Machine-learning estimates, not calculations

Compound	Case	Theory	Remark	E_C − ε(+1/0) [eV]
4H-SiC	Ru at a site normally held by Si and F at an interstitial site on neighbouring sites	ML-HSE06	shallow levels aren't counted	1.8